A fitted model's guesses for known or invented materials.

| crystal | space group | case | functional | E_f [eV] |
|---|---|---|---|---|
| Ba1 Na1 O6 Re1 Ta1 | F-43m | point defect V(O) (q = 0), O-rich conditions | ML-r2SCAN meta-GGA | 5.76 |
| CZn2In | Fm-3m | neutral In vacancy, In-rich | ML-r2SCAN meta-GGA | -0.34 |